Task: estimate the ML-r2SCAN+rVV10 result for the (101̄7) facet of Cu₃Sr₂Bi in R3̄m, no. 166.
Answer: vacuum work function 2.74 eV

Task: estimate the ML-r²SCAN result for the (010) facet of CrMn₂B₆ in Immm, no. 71.
Answer: vacuum work function 4.50 eV